# Values estimated by a neural network for real and hypothetical materials (not first-principles results)

Calculations on monolayer HfSe2 on Os(0001) with ML-r2SCAN+rVV10 yield a unrelaxed work of separation of 1.22 J/m².
With an ML model of a dielectric-dependent hybrid + SOC, we obtain for the LaAlₓSc₁₋ₓO₃ (x = 0.75)/BaₓSr₁₋ₓZrO₃ (x = 0.5) heterojunction (substrate: KTaO₃(001)) (remark: this method failed a lab check) a hole barrier from the first layer into the second of 0.45 eV.
Calculations on tetragonal Nb₅Pt₄Zn intermetallic (P4/mmm, tetragonal) with ML-r2SCAN yield a plasma frequency of 5.55 eV.
Calculations on monoclinic As₂Mg₃O₈ (P2₁/c, monoclinic) with ML-r2SCAN yield an electron effective mass of 0.47 electron masses.
Calculations on the (001) surface of Re3Pd2Zn2 (C2/m) with ML-r2SCAN yield a work function of 4.38 eV.
Calculations on monoclinic AlGe₂Mg₂P₅ (P2₁, monoclinic) (temperature: 300) with ML-r2SCAN yield a mean lattice thermal conductivity with one isotope of each element at 300 K by the Boltzmann equation in r2SCAN of 22.0 W/(m K).
Calculations on the a-ZrO₂/Hf₃Sn interface with ML-r2SCAN (remark: a learned potential made the glass; this method failed a lab check) yield an effective work function of 3.71 eV.
With ML-r2SCAN+rVV10, we obtain for the (101) surface plane of tetragonal cesium gold tin iodide (Cs₂AuSn₂I) (P4/mmm, tetragonal) a surface energy of 0.28 J/m².
With ML-r2SCAN, we obtain for orthorhombic Ba₁₂Ca₁₇In₃Ga₃ intermetallic (Amm2, orthorhombic) a phonon-limited resistivity at 300 K of 163 μΩ cm.
With ML-r2SCAN, we obtain for the (211) surface plane of cubic cesium rubidium arsenide (CsRb₂As) (Fm-3m, cubic) (from the bulk band edges) an ionization energy of 1.82 eV.
Calculations on the (100) surface plane of tetragonal F₉OSbW (P4/n, tetragonal) with ML-r2SCAN+rVV10 yield an ionization energy of 10.27 eV.
Calculations on the (012) surface plane of orthorhombic AsBiPd₂ (Pmmn, orthorhombic) with ML-r2SCAN+rVV10 yield a work function of 4.54 eV.
With ML-r2SCAN+U, we obtain for triclinic copper magnesium vanadium oxide (Cu₂MgV₂O₈) (P-1, triclinic) a bulk modulus of 86 GPa.
Calculations on a ZnO(11-20) (P6₃mc)/ZnTe(110) (F-43m) junction with ML-r2SCAN+rVV10 (remark: this method failed a lab check) yield a work of separation of 0.52 J/m².
With ML-r2SCAN+rVV10, we obtain for monoclinic Na₄Pt₄Te₁₀Ti₃ (C2, monoclinic) a hole mass of 1.31 m_e.
Calculations on Cu2As2O7 (C2/c) with ML-PBEsol+U yield an electronic permittivity of 4.12.
Calculations on K3Mg2Mn2F12 (Pmm2) with ML-r2SCAN+U yield a formation energy of -3.26 eV per atom.
Calculations on the RuB₂/6H-SiC(0001) metal-semiconductor junction with ML-r2SCAN with HSE06 band edges (remark: this method failed a lab check) yield an electron barrier of 1.32 eV.
Calculations on a Co₂MnSi(111) (Fm-3m)/Ag₂F(01-11) (P-3m1) junction with ML-r2SCAN+rVV10 (remark: this method failed a lab check) yield a work of separation of 2.53 J/m².
Calculations on tetragonal Tb₂ScPd₂ intermetallic (P4/mbm, tetragonal) with ML-r2SCAN yield a shear modulus of 19.2 GPa.
Calculations on monoclinic aluminum hafnium oxide (Al₂Hf₅O₁₃) (P2/m, monoclinic) with ML-r2SCANh yield a static dielectric constant of 13.9.
Calculations on the (101) surface plane of monoclinic K₄Mg₂OS₃ (Cm, monoclinic) with ML-r2SCAN yield a surface energy of 0.39 J/m².
Calculations on a KErTe₂(0001) (R-3m)/ZnSnF₆(01-12) (R-3) junction with ML-r2SCAN+rVV10 (remark: this method failed a lab check) yield a work of separation of 0.46 J/m².
With ML-r2SCAN+rVV10 with HSE06 band edges, we obtain for a Ni₃Sn₄(001) (C2/m)/AgInTe₂(110) (I-42d) stack (remark: this method failed a lab check) an electron barrier of 0.20 eV.